ML-r2SCAN+rVV10 with HSE06 band edges gives monolayer GeS contacted by CuZn(110) (remark: this method failed a lab check) an n-type Schottky barrier of 1.1 eV.

ML-r2SCAN+rVV10 with HSE06 band edges predicts that monolayer MoSe2 contacted by TiSe2 (remark: this method failed a lab check) has an n-type Schottky barrier of 1.5 eV.

ML-r2SCAN+rVV10 with HSE06 band edges gives monolayer ZrNCl contacted by Fe(110) (remark: this method failed a lab check) an n-type Schottky barrier of 0.1 eV.

ML-r2SCAN+rVV10 with HSE06 band edges gives monolayer GaTe contacted by Ag(110) (remark: this method failed a lab check) an n-type Schottky barrier of 0.4 eV.

ML-r2SCAN+rVV10 with HSE06 band edges gives monolayer GaTe contacted by CoSi2(111) (remark: this method failed a lab check) an n-type Schottky barrier of 1.3 eV.

ML-r2SCAN+rVV10 with HSE06 band edges predicts that monolayer SnS contacted by Cu(110) (remark: this method failed a lab check) has an n-type Schottky barrier of 0.7 eV.

ML-r2SCAN+rVV10 with HSE06 band edges gives monolayer MoSi2N4 contacted by NbS2 (remark: this method failed a lab check) an n-type Schottky barrier of 2.0 eV.

ML-r2SCAN+rVV10 with HSE06 band edges gives monolayer α-In2Se3 (tetrahedral In down) contacted by Sc(0001) (remark: this method failed a lab check) an n-type Schottky barrier of 0.4 eV.

ML-r2SCAN+rVV10 with HSE06 band edges predicts that monolayer ZrS2 contacted by Td-MoTe2 (remark: this method failed a lab check) has an n-type Schottky barrier of 0.3 eV.

ML-r2SCAN+rVV10 with HSE06 band edges gives monolayer SnS2 on PdTe2 (remark: this method failed a lab check) an n-type Schottky barrier of 0.3 eV.

ML-r2SCAN+rVV10 with HSE06 band edges gives monolayer PtTe2 on TiTe2 (remark: this method failed a lab check) an n-type Schottky barrier of 0.8 eV.

ML-r2SCAN+rVV10 with HSE06 band edges gives monolayer Bi2Te3 contacted by In(101) (remark: this method failed a lab check) an n-type Schottky barrier of -0.8 eV.

ML-r2SCAN+rVV10 with HSE06 band edges predicts that monolayer SnS2 contacted by Cd(10-10) (remark: this method failed a lab check) has an n-type Schottky barrier of 0.1 eV.

ML-r2SCAN+rVV10 with HSE06 band edges predicts that monolayer MoS2 contacted by TaN(110) (remark: this method failed a lab check) has an n-type Schottky barrier of 0.5 eV.

ML-r2SCAN+rVV10 with HSE06 band edges gives monolayer α-In2Se3 (tetrahedral In down) on 1T-TaS2 (remark: this method failed a lab check) an n-type Schottky barrier of 1.1 eV.

ML-r2SCAN+rVV10 with HSE06 band edges predicts that monolayer PtS2 on TaN(110) (remark: this method failed a lab check) has an n-type Schottky barrier of 1.6 eV.

ML-r2SCAN+rVV10 with HSE06 band edges gives monolayer MoTe2 on VSe2 (remark: this method failed a lab check) an n-type Schottky barrier of 1.2 eV.

ML-r2SCAN+rVV10 with HSE06 band edges predicts that monolayer PbI2 contacted by NiAl(110) (remark: this method failed a lab check) has an n-type Schottky barrier of 0.5 eV.

ML-r2SCAN+rVV10 with HSE06 band edges gives monolayer GeS on Ru(10-10) (remark: this method failed a lab check) an n-type Schottky barrier of 0.7 eV.

ML-r2SCAN+rVV10 with HSE06 band edges predicts that monolayer MoSSe (S side down) contacted by IrTe2 (remark: this method failed a lab check) has an n-type Schottky barrier of 0.6 eV.

ML-r2SCAN+rVV10 with HSE06 band edges gives monolayer HfS2 contacted by Fe(110) (remark: this method failed a lab check) an n-type Schottky barrier of 0.3 eV.

ML-r2SCAN+rVV10 with HSE06 band edges predicts that monolayer GaTe contacted by Ti3C2Cl2 (remark: this method failed a lab check) has an n-type Schottky barrier of 1.0 eV.

ML-r2SCAN+rVV10 with HSE06 band edges predicts that monolayer h-BN contacted by Mo(110) (remark: this method failed a lab check) has an n-type Schottky barrier of 2.1 eV.

ML-r2SCAN+rVV10 with HSE06 band edges gives monolayer HfSe2 contacted by VS2 (remark: this method failed a lab check) an n-type Schottky barrier of 0.8 eV.